According to ML-HSE06 on a learned potential's paths, Te vacancy (Vac_Te) diffusion in CdTe in #216 (ion charge: -2, path: the easiest) has a migration energy of 1.32 eV.
At the ML-r2SCAN on a learned potential's paths level, Ga vacancy (Vac_Ga) diffusion in NaGa2Hf2N5 in #186 (ion charge: 2, path: the easiest) shows a migration energy of 1.87 eV.
At the ML-HSE06 on a learned potential's paths level, vanadium vacancy (Va_V) diffusion in Li4V5O10 in #2 (ion charge: 3, path: the easiest) shows a migration energy of 1.44 eV.
At the ML-HSE06 on a learned potential's paths level, Zn migration by the vacancy mechanism in ZnS in Fm-3m (charge: 2, path: the easiest) shows a migration energy of 0.78 eV.
At the ML-r2SCAN on a learned potential's paths level, Mg vacancy (Vac_Mg) diffusion in Mg4EuO(InO3)3 in #8 (ion charge: 2, path: the easiest) shows a migration energy of 1.39 eV.
At the ML-r2SCAN on a learned potential's paths level, N migration by the interstitial mechanism in Ba3LaAl3N6 in I4cm (path: the easiest) shows a migration energy of 1.22 eV.
At the ML-r2SCAN on a learned potential's paths level, Al vacancy (Vac_Al) diffusion in TiCr2AlC2 in #194 (path: the easiest) shows a migration energy of 0.76 eV.
At the ML-r2SCAN on a learned potential's paths level, B migration by the vacancy mechanism in PuBe28B11 in P2/c (path: the easiest) shows a migration energy of 2.75 eV.
According to ML-r2SCAN+U on a learned potential's paths, interstitial O (O_i) diffusion in MgPtO2 in #166 (path: the easiest) has a migration energy of 1.08 eV.
According to ML-r2SCAN on a learned potential's paths, Tl migration by the vacancy mechanism in Rb3Gd2Tl3PtW3O20 in R-3m (charge: 1, path: the easiest) has a migration energy of 1.90 eV.
At the ML-r2SCAN on a learned potential's paths level, Sc migration by the vacancy mechanism in Sc2C in P-3m1 (path: the easiest) shows a migration energy of 1.41 eV.
At the ML-r2SCAN on a learned potential's paths level, interstitial Ge (Ge_i) diffusion in Mn3Ni10Ge7 in #191 (path: the easiest) shows a migration energy of 0.78 eV.
According to ML-r2SCAN+rVV10 on a learned potential's paths, interstitial Se (Se_i) diffusion in CdGaSbSe in #160 (path: the easiest) has a migration energy of 0.51 eV.
According to ML-r2SCAN on a learned potential's paths, interstitial Se (Se_i) diffusion in Hf9InNi5Se4 in #160 (path: the easiest) has a migration energy of 1.44 eV.
According to ML-HSE06 on a learned potential's paths, interstitial Cu (Cu_i) diffusion in CuGaO2 in #166 (ion charge: 1, path: the easiest) has a migration energy of 0.11 eV.
According to ML-r2SCAN+rVV10 on a learned potential's paths, interstitial Er (Er_i) diffusion in Na3Er2IrS6 in #12 (ion charge: 2, path: the easiest) has a migration energy of 1.50 eV.
According to ML-r2SCAN on a learned potential's paths, Zn vacancy (Vac_Zn) diffusion in CaAuZn in #62 (path: the easiest) has a migration energy of 1.00 eV.
According to ML-r2SCAN on a learned potential's paths, Pd vacancy (Vac_Pd) diffusion in Ba6Ga3Ni4Sn3Pd8 in #164 (path: the easiest) has a migration energy of 1.25 eV.
According to ML-r2SCAN on a learned potential's paths, N migration by the interstitial mechanism in Gd2Zr2N3 in C2/m (path: the easiest) has a migration energy of 1.07 eV.
According to ML-HSE06 on a learned potential's paths, Pb vacancy (Vac_Pb) diffusion in Pb2Ta6O15(TeO3)2 in #12 (ion charge: 2, path: the easiest) has a migration energy of 2.54 eV.
At the ML-HSE06 on a learned potential's paths level, Co vacancy (Va_Co) diffusion in CoVO4 in #141 (ion charge: 3, path: the easiest) shows a migration energy of 1.85 eV.
At the ML-HSE06 on a learned potential's paths level, Se vacancy (Vac_Se) diffusion in AgMn(SeO4)2 in #2 (ion charge: 2, path: the easiest) shows a migration energy of 1.49 eV.
At the ML-r2SCAN on a learned potential's paths level, interstitial F (F_i) diffusion in RbNF6 in #148 (ion charge: -1, path: the easiest) shows a migration energy of 0.38 eV.
According to ML-r2SCAN on a learned potential's paths, O migration by the vacancy mechanism in Sr2GeO4 in Cmce (charge: -2, path: the easiest) has a migration energy of 0.52 eV.